Surrogate-model predictions

1. SiC (space group P63mc), Zr migration by the vacancy mechanism, 4H, on Si's site, paired with a vacancy of Si, charge -2: ML-estimated DFT (r2SCAN) migration barrier 3.6 eV
2. TiO2 (space group I41/amd, tetragonal), vacancy-mediated Se diffusion on the O sublattice, anatase, q=0: ML-DFT (r2SCAN) migration barrier 2.75 eV
3. Si2N2O (space group Cmc21), Ba migration by the interstitial mechanism, orthorhombic, charge +2: estimated hybrid DFT (HSE06) migration barrier 1.37 eV
4. Al2O3 (space group C2/m, monoclinic), Cd diffusing interstitially, θ-phase, q=+2: ML-DFT (r2SCAN) migration barrier 0.81 eV
5. AlN (space group P63mc, hexagonal), Ge diffusing interstitially, wurtzite, q=+2: ML-predicted DFT (r2SCAN) migration barrier 1.06 eV